Surrogate-model predictions

{"compound": "β-gallium oxide", "space_group": "C2/m, #12", "system": "Fe-on-Ga substitution paired with a Sr-on-Ga substitution", "method": "ML-predicted HSE06", "remark": "shallow levels aren't counted", "(0/−1) level relative to the valence band maximum [eV]": 1.33}
{"compound": "zinc-blende SiGe", "space_group": "F-43m", "system": "Pt on Si's site next to Sn on Si's site, an ordered alloy", "method": "ML-HSE06", "remark": "shallow levels aren't counted", "(+1/0) level relative to the valence band maximum [eV]": 0.12}
{"compound": "fluorite calcium fluoride", "system": "Cl-on-F substitution paired with a Na-on-Ca substitution", "method": "ML-predicted HSE06", "remark": "shallow levels aren't counted", "(0/−1) level relative to the valence band maximum [eV]": 2.56}
{"compound": "4H-silicon carbide", "system": "O-on-C substitution paired with K at an interstitial site", "method": "ML-HSE06", "remark": "shallow levels aren't counted", "(+1/−1) level relative to the valence band maximum [eV]": 3.13}
{"compound": "diamond cubic Si", "space_group": "Fd-3m", "system": "S on Si's site next to interstitial Li", "method": "surrogate HSE06", "remark": "shallow levels aren't counted", "(+2/+1) level relative to the valence band maximum [eV]": 0.06}
{"compound": "alpha-alumina", "system": "C-on-Al substitution paired with C at an interstitial site", "method": "ML-estimated HSE06", "remark": "shallow levels aren't counted", "(+5/+3) level relative to the valence band maximum [eV]": 1.1}
{"compound": "anatase titanium dioxide", "system": "Re-on-Ti substitution paired with a Re-on-Ti substitution", "method": "surrogate HSE06", "remark": "shallow levels aren't counted", "(+4/+3) level relative to the valence band maximum [eV]": 2.78}
{"compound": "ordered Hf₀.₅Zr₀.₅O₂", "space_group": "Pc, #7", "system": "P-on-Hf substitution paired with a Sr-on-Zr substitution, ordered alloy phase", "method": "estimated HSE06", "remark": "shallow levels aren't counted", "(−3/−5) level relative to the valence band maximum [eV]": 5.28}
{"compound": "rutile germanium dioxide", "space_group": "P4₂/mnm, #136", "system": "Se-on-O substitution paired with a Si-on-Ge substitution", "method": "ML-HSE06", "remark": "shallow levels aren't counted", "(+4/+2) level relative to the valence band maximum [eV]": 0.3}
{"compound": "rutile tin dioxide", "system": "C-on-O substitution paired with a C-on-Sn substitution", "method": "surrogate HSE06", "remark": "shallow levels aren't counted", "(+2/0) level relative to the valence band maximum [eV]": 2.8}
{"compound": "wurtzite aluminum nitride", "space_group": "P6₃mc, #186", "system": "O-on-N substitution paired with a Zr-on-Al substitution", "method": "surrogate HSE06", "remark": "shallow levels aren't counted", "(+1/0) level relative to the valence band maximum [eV]": 4.26}
{"compound": "monoclinic zirconia", "space_group": "P2₁/c, #14", "system": "Zr vacancy paired with Ni at an interstitial site", "method": "ML-predicted HSE06", "remark": "shallow levels aren't counted", "(−1/−2) level relative to the valence band maximum [eV]": 1.78}
{"compound": "cubic boron nitride", "system": "F-on-N substitution paired with a Zr-on-B substitution", "method": "surrogate HSE06", "remark": "shallow levels aren't counted", "(+2/+1) level relative to the valence band maximum [eV]": 2.35}
{"compound": "cubic indium phosphide", "space_group": "F4̄3m, #216", "system": "Ga-on-P substitution paired with an O-on-P substitution", "method": "ML-HSE06", "remark": "shallow levels aren't counted", "(0/−1) level relative to the valence band maximum [eV]": 0.86}
{"compound": "CuAu-I ordered In₀.₅Ga₀.₅As", "space_group": "P4̄m2, #115", "system": "Li-on-Ga substitution paired with a Si-on-In substitution, ordered alloy phase", "method": "ML-predicted HSE06", "remark": "shallow levels aren't counted", "(0/−1) level relative to the valence band maximum [eV]": 0.03}
{"compound": "Si2N2O", "space_group": "Cmc21", "system": "S on O's site next to interstitial K", "method": "surrogate HSE06", "remark": "shallow levels aren't counted", "(+1/−1) level relative to the valence band maximum [eV]": 5.05}
{"compound": "monoclinic hafnium oxide", "space_group": "P2₁/c, #14", "system": "Lu-on-Hf substitution paired with interstitial O", "method": "ML-predicted HSE06", "remark": "shallow levels aren't counted", "(+1/0) level relative to the valence band maximum [eV]": 1.19}
{"compound": "zinc-blende GaSb", "space_group": "F-43m", "system": "S on Sb's site next to interstitial Co", "method": "estimated HSE06", "remark": "shallow levels aren't counted", "(+2/0) level relative to the valence band maximum [eV]": 0.4}
{"compound": "2H-tungsten disulfide", "space_group": "P6₃/mmc, #194", "system": "Si-on-W substitution paired with a Te-on-S substitution", "method": "ML-HSE06", "remark": "shallow levels aren't counted", "(−1/−2) level relative to the valence band maximum [eV]": 0.79}
{"compound": "quartz (silica)", "space_group": "P3₂21, #154", "system": "N-on-O substitution paired with the Si vacancy", "method": "ML-HSE06", "remark": "shallow levels aren't counted", "(0/−1) level relative to the valence band maximum [eV]": 3.77}
{"compound": "zinc-blende gallium arsenide", "system": "Te-on-As substitution paired with a Ti-on-Ga substitution", "method": "ML-estimated HSE06", "remark": "shallow levels aren't counted", "(+2/+1) level relative to the valence band maximum [eV]": 0.21}
{"compound": "zirconium silicate", "space_group": "I4₁/amd, #141", "system": "Na-on-Si substitution paired with a Nb-on-Si substitution", "method": "ML-estimated HSE06", "remark": "shallow levels aren't counted", "(0/−2) level relative to the valence band maximum [eV]": 2.2}
{"compound": "hexagonal gallium nitride", "system": "Fe-on-Ga substitution paired with vanadium at an interstitial site", "method": "ML-predicted HSE06", "remark": "shallow levels aren't counted", "(+3/+2) level relative to the valence band maximum [eV]": 0.39}
{"compound": "hexagonal lanthanum oxide", "system": "As-on-O substitution paired with a Mg-on-La substitution", "method": "ML-predicted HSE06", "remark": "shallow levels aren't counted", "(+6/+4) level relative to the valence band maximum [eV]": 1.07}
{"compound": "cubic aluminum arsenide", "system": "Na-on-Al substitution paired with a Te-on-As substitution", "method": "ML-predicted HSE06", "remark": "shallow levels aren't counted", "(+1/0) level relative to the valence band maximum [eV]": 0.2}
{"compound": "wurtzite beryllium oxide", "system": "Cl-on-O substitution paired with a Se-on-O substitution", "method": "ML-estimated HSE06", "remark": "shallow levels aren't counted", "(+3/+2) level relative to the valence band maximum [eV]": 0.52}